Ca6Cd5Ni2Pb5 (P-62m)
functional: ML-r2SCAN
interband imaginary permittivity ε″ at 0.75 eV: 29.9

Mo2OBr2 (C2/m)
functional: ML-r2SCAN+U shifted to the HSE06 gap
index of refraction at 589 nm: 2.85

MgCuAu2 (P4/mmm)
functional: ML-r2SCAN
Debye temperature: 211 K

film of monoclinic YTaO4(001) on orthorhombic SrCaSi(001)
functional: ML-r2SCAN+rVV10 with HSE06 band edges
conduction band offset E_c(YTaO4) − E_c(SrCaSi): 0.17 eV

Ga0.375Al0.625As/Si0.78125Ge0.125Sn0.09375, (001) orientation, at the in-plane lattice constant of Ge
functional: ML-HSE06 + SOC
estimated energy gap of Al0.625Ga0.375As: 1.83 eV

Y5Bi12Ir6Pd6 (Cmmm)
functional: ML-r2SCAN
DOS spin polarization at E_F: 3 %

Ti4GeC2P (P-6m2)
functional: ML-r2SCAN
Debye temperature: 701 K

Ca3CuAg2 (P4/mmm)
functional: ML-r2SCAN
second-order elastic constant C44: 17.7 GPa

Rh(111)–YAlO3(001) interface
functional: ML-r2SCAN+rVV10
remark: this method failed a lab check
Young contact angle θ_Y: 113 deg

Y2Pd (Pnma)
functional: ML-r2SCAN
Young's modulus: 53 GPa

Nb3Hg9AuF19 (Pnn2)
functional: ML-r2SCAN+rVV10
phonon cut-off frequency ν_max: 667 cm-1

Sc5TaAlSn4Ru5 (P3)
functional: ML-r2SCAN
cohesive energy of the solid: 5.44 eV atom⁻¹

CaMoAlSbO6 (R3)
functional: ML-r2SCAN
volume per atom: 12.4 Å^3/atom

KCd2AlTe4 (Pmn21)
functional: ML-r2SCAN
highest transverse thin-film piezoelectric coefficient e_31,f: 0.217 C/m²

NaTlNpTe3 (P21/m)
functional: ML-r2SCAN+rVV10
electron m* (∥ c): 6.9 m_e

Zn2Ga4AgGe2Au (I-4m2)
functional: ML-r2SCAN
CIE L*: 85.1